Compound & Space group & Method & Result \\
\hline
Al$_3$Pd$_4$InCa$_2$ & I4/m & ML-r2SCAN & plasmonic figure of merit −ε′/ε″ at 633 nm 1.4 \\
Tb2Lu2Fe6B9 & Imm2 & ML-r2SCAN & average interband contribution to Im(ε) in the 800–2500 nm range 33 \\
Na$_3$VBO$_7$Bi & P2$_1$/m & ML-r²SCAN+U & Weiss constant θ -1 K \\
Pt$_2$CrNb$_8$Y$_6$ & Fmmm & ML-r2SCAN & reflectivity at 450 nm 54 % \\
Y$_4$BaSe$_5$ & I4/mmm & ML-r²SCAN+rVV10 & reflectivity at 633 nm 57 % \\
Sn$_2$Ni$_6$Mn & C2/m & ML-r2SCAN & spin polarisation at the Fermi level -12 % \\
Ba3SbO & Pm-3m & ML-r²SCAN+rVV10 & imaginary dielectric function ε$_2$ (interband only) at 0.75 eV 10 \\
TbAs(100) (Fm$\bar{3}$m)/NbSi$_2$(0001) (P6$_2$22) stack & - & ML-r²SCAN+rVV10 & contact potential difference Φ(TbAs) − Φ(NbSi$_2$) 0.0 eV \\
SrLiV7Mo8O40 & Cmmm & ML-r2SCAN & magnetization 0.03 T \\
Ti$_4$ScO$_8$ & R$\bar{3}$m & ML-r2SCAN & reflectivity at the dip wavelength 6 % \\
tetragonal K2ZnS2 & P42/mcm & ML-r²SCAN+rVV10 & volumetric mass density 2.6 g cm⁻³ \\
HfBa$_3$Si$_2$O$_9$ & P2$_1$/c & ML-r2SCAN & volumetric mass density 5.7 g cm⁻³ \\